Machine-learning estimates, not calculations

With estimated HSE06, we obtain for one Re atom in place of a host Hf atom with substitutional Sn on the Hf site as its nearest neighbour in monoclinic HfO2 (space group P21/c) an energy lowering upon pairing, Re_Hf(+1) + Sn_Hf(0) → Re_Hf–Sn_Hf(+1) of 0.07 eV.